Surrogate-model predictions

## 4H-SiC, Bi_C–Oᵢ pair
ML-hybrid DFT (HSE06) results
pair binding energy for n-type limit, EF = Ec (positive = bound): 0.7 eV